Surrogate-model predictions

When the cubic Li (110)/orthorhombic TiSi (210) interface is calculated with ML-predicted r2SCAN+rVV10, the work of interfacial separation is 1.79 J m⁻².